Estimated by a model fitted to DFT

According to estimated r2SCAN, fluorine migration by the interstitial mechanism in SrTiO3 (space group I4/mcm) (tetragonal, charge -1) has a long-range migration barrier of 0.97 eV. At the estimated r2SCAN level, Co_C bound to a nearest-neighbour C vacancy, q = -1 in 3C-SiC shows a diffusion barrier of 4.44 eV. At the ML-predicted HSE06 level, an empty Si lattice site in the first coordination shell of C occupying one O site in low quartz (SiO2) shows a defect-pair binding energy for C_O(-1) + v_Si(-2) → C_O–v_Si(-3) of 3.58 eV. At the ML-HSE06 level, a Ga atom at an interstitial site beside a Mo atom occupying a Ga site in CuAu-I ordered InGaAs2 (an ordered alloy) (remark: shallow levels aren't counted) shows a +2/+1 charge-state transition energy above the VBM of 0.21 eV. At the ML-HSE06 level, an extra, interstitial Co atom beside a vacancy on the As site in cubic BAs (space group F-43m) (remark: shallow levels aren't counted) shows a 0/-1 thermodynamic level (from VBM) of 1.47 eV. At the surrogate HSE06 level, one O atom in place of a host N atom as a nearest neighbour of In on the B sublattice in bulk hexagonal BN shows a stabilization energy of the pair in In_B(0) + O_N(0) → In_B–O_N(0) of 3.07 eV. According to ML-r2SCAN, Mn(i)(+1) in Si3N4 (space group P63/m) (β-phase) has a migration energy of 0.2 eV. At the ML-HSE06 level, the Ni-on-Ga substitution next to Al substituting for Ga in cubic GaP (remark: shallow levels aren't counted) shows a ε(0/-1) above the valence band maximum of 0.35 eV. According to ML-HSE06, a Co atom at an interstitial site beside Mg substituting for C in diamond has a binding energy of the complex formed via Mg_C(-2) + Co_i(+1) → Mg_C–Co_i(-1) of 3.72 eV. According to ML-estimated HSE06, the nearest-neighbour configuration of Mo occupying one Zr site and substitutional Be on the Zr site in monoclinic ZrO2 has a complex binding energy with E_F at the conduction band's bottom of -0.16 eV. According to estimated HSE06, substitutional Ba on the Si site as a nearest neighbour of N at an interstitial site in c-Si has a defect-pair binding energy for Ba_Si(0) + N_i(+1) → Ba_Si–N_i(+1) of 1.76 eV. At the ML-predicted r2SCAN level, Sb(i) with charge +5 in LaAlO3 (rhombohedral) shows a migration barrier of 2.86 eV. At the ML-estimated HSE06 level, Y substituting for Ga directly beside the As_Ga substitutional defect in zinc-blende GaAs shows a pair binding energy (As_Ga(+1) + Y_Ga(0) → As_Ga–Y_Ga(+1)) of 0.1 eV. According to surrogate HSE06, the Na_Ge-O_i complex in quartz-type GeO2 (remark: shallow levels aren't counted) has a transition level above valence band (+2/+1) of 0.37 eV. According to estimated HSE06, the nearest-neighbour pair of one Re atom in place of a host Al atom and one As atom in place of a host N atom in wurtzite AlN has a binding energy for As_N(0) + Re_Al(-1) → As_N–Re_Al(-1) of 0.88 eV. According to ML-estimated HSE06, In on Al's site next to Ti on Al's site in alpha-Al2O3 (remark: shallow levels aren't counted) has a location of ε(-1/-3) above the valence band edge of 7.97 eV. According to ML-HSE06, a complex of Cd in place of one Si atom and substitutional Sb on the Si sublattice in SiGe, ordered as zinc blende (the real alloy is random) has a binding energy (positive if they attract) (Cd_Si(-2) + Sb_Si(+1) → Cd_Si–Sb_Si(-1)) of 0.52 eV. According to ML-HSE06, Be on In's site next to Ti on In's site in bixbyite In2O3 (space group Ia-3) (remark: shallow levels aren't counted) has a position of the +1/0 level above the VBM of 0.86 eV. According to ML-estimated HSE06, the Cl_O-Ga_Si complex in HfSiO4 (space group I41/amd) (remark: shallow levels aren't counted) has a thermodynamic charge transition level (0/-2) from the valence band of 6.27 eV. At the ML-predicted HSE06 level, the 1NN complex of one Be atom in place of a host Ga atom with Cd substituting for Ga in beta-Ga2O3 (space group C2/m) (remark: shallow levels aren't counted) shows a thermodynamic charge transition level (0/-1) from the valence band of 1.38 eV. At the estimated HSE06 level, Si on the Se sublattice in the first coordination shell of K at an interstitial site in zinc-blende ZnSe shows a pair binding energy at total charge 0 of 0.72 eV. At the estimated HSE06 level, interstitially diffusing Al carrying total charge -1 in HfO2 (space group Pca21) (polar orthorhombic) shows a kinetic barrier to long-range diffusion of 1.56 eV. At the surrogate HSE06 level, the Ca_Zn-Mn_Zn pair in cubic ZnTe shows a complex binding energy with E_F at the conduction band's bottom of 0.07 eV. At the ML-HSE06 level, the nearest-neighbour configuration of one Cu atom in place of a host Hf atom and La occupying one Hf site in Hf0.5Zr0.5O2 in hafnia's polar orthorhombic form, with Hf and Zr in alternate (001) planes shows a binding energy in the neutral charge state of 1.28 eV. At the ML-estimated r2SCAN level, the interstitial Ru atom carrying total charge 0 in GaN (wurtzite) shows a kinetic barrier to long-range diffusion of 1.3 eV. According to estimated HSE06, an empty Si lattice site immediately neighbouring an extra Li atom between lattice sites in zircon, ZrSiO4 has a fixed-charge binding energy for v_Si(-1) + Li_i(+1) → v_Si–Li_i(0) of 2.39 eV. According to ML-estimated HSE06, substitutional Zn on the Sn site immediately neighbouring C occupying one O site in litharge-type SnO has a pair binding energy for a Fermi level at the valence band's top of 2.37 eV. At the surrogate r2SCAN level, substitutional Be on the Ta sublattice diffusing with a Ta vacancy in WC-type TaN shows a long-range migration barrier of 2.88 eV. At the ML-estimated HSE06 level, an Al atom occupying a Ga site next to F replacing a Sb atom in zinc-blende GaSb (space group F-43m) (remark: shallow levels aren't counted) shows a location of ε(+2/0) above the valence band edge of 0.22 eV. According to estimated HSE06, a complex of substitutional C on the Mg site and F occupying one O site at nearest-neighbour separation in B1 MgO has a binding energy (positive if they attract) (Fermi level at mid-gap) of 0.07 eV. At the surrogate r2SCAN level, substitutional I on the O sublattice diffusing with a O vacancy carrying total charge +3 in Y3Al5O12 (space group Ia-3d) (garnet) shows a migration energy of 2.77 eV. At the ML-estimated HSE06 level, Si substituting for In and the Li_i defect on neighbouring sites in ZB InP shows a binding energy (attraction positive) for Si_In(+1) + Li_i(+1) → Si_In–Li_i(+2) of -0.4 eV.